Calculated results with some random noise added

approximate HSE predicts that Hf-site Ti neighboring a N interstitial defect in monoclinic hafnium(IV) oxide (space group P21/c) (remark: Ti_Hf–N_i can rearrange into a lower defect; N_i can rearrange into a lower defect) has a pairing energy (energy released on pairing) for Ti_Hf^{0} + N_i^{-} -> (Ti_Hf–N_i)^{-} of 0.3 eV. approximate HSE gives Al-site Ge neighboring an O interstitial in alpha-aluminum(III) oxide (space group R-3c) a pairing energy (energy released on pairing) for Ge_Al^{+} + O_i^{+} -> (Ge_Al–O_i)^{2+} of -0.43 eV. approximate HSE predicts that Hf-site Mg neighboring Hf-site Ti in ordered Hf0.5Zr0.5O2 (space group Pc) (atomically ordered alloy) has a (3−/4−) transition level above the valence band of 5.07 eV. approximate HSE predicts that O-site C neighboring a missing O atom in α-quartz silicon(IV) oxide (remark: C_O–v_O(0) has rearranged away from the named sites) has a pairing energy (energy released on pairing) for neutral pair from neutral constituents of 0.67 eV. approximate HSE predicts that antisite C on the Si sublattice neighboring C-site N in 4H-carborundum has a (+/0) donor level above the valence band of 1.66 eV. approximate HSE predicts that diffusion of interstitial Li in monoclinic zirconium(IV) oxide (space group P21/c) (singly positive) has a migration barrier within the (1 0 0) plane of 1.16 eV. approximate HSE predicts that N-site O neighboring Al-site Zr in aluminium nitride has a (−/2−) double acceptor level above the valence band of 5.15 eV. approximate HSE gives O-site N neighboring Ga-site Si in β-gallium sesquioxide a pairing energy (energy released on pairing) for N_O^{-} + Si_Ga^{+} -> (N_O–Si_Ga)^{0} of 0.83 eV.